Estimates for ideal, clean interfaces

Task: estimate the ML-r2SCAN+rVV10 result for the Pm-3m ScPd3(110)/Cc Cu2SiSe3(010) interface (remark: this method failed a lab check: work of separation).
Answer: work of separation 2.3 J/m²

Q: What does ML-r2SCAN+rVV10 give for Ccce AuSn4(110) on Fd-3m LaPt2(111)?
A: The work of separation is 2.4 J/m².

Q: What does ML-r2SCAN+rVV10 give for the P2_1/c molybdenum dioxide (010)/R-3m PdCoO2(01-15) interface?
A: The work of separation is 1.6 J/m².

Q: What does ML-r2SCAN+rVV10 give for the Fm-3m titanium carbide (100)/I4_1md tantalum arsenide (101) interface?
A: The work of separation is 2.2 J/m².

Task: estimate the ML-r2SCAN+rVV10 result for the Fd-3m YIr2(111)/Fm-3m lead fluoride (111) interface (remark: this method failed a lab check: work of separation).
Answer: work of separation 1.8 J/m²

Q: What does ML-r2SCAN+rVV10 give for the Pm-3n Nb3Te(100)/P2_13 rhodium silicide (100) interface?
A: The work of separation is 3.4 J/m².

Q: What does ML-r2SCAN+rVV10 give for the I4/mcm copper dialuminide (110)/P6_3/mmc ruthenium(10-11) interface?
A: The work of separation is 5 J/m².

Task: estimate the ML-r2SCAN+rVV10 result for the F-43m indium arsenide (110)/Pbam red lead (100) interface.
Answer: work of separation 0.7 J/m²

Q: What does ML-r2SCAN+rVV10 give for the P-6m2 niobium nitride (10-11)/P6_3/mmc hafnium(0001) interface?
A: The work of separation is 4.1 J/m².

Task: estimate the ML-r2SCAN+rVV10 result for the I4/mcm dizirconium silicide (001)/Pm-3m niobium monoxide (100) interface.
Answer: work of separation 4.3 J/m²

Q: What does ML-r2SCAN+rVV10 give for the Pm-3m TiRu(110)/I-42d cadmium tin arsenide (110) interface (remark: this method failed a lab check: work of separation)?
A: The work of separation is 2.6 J/m².

Task: estimate the ML-r2SCAN+rVV10 result for Cmcm Fe3Al2Si4(001) on I4/mmm MoSi2(101).
Answer: work of separation 3.7 J/m²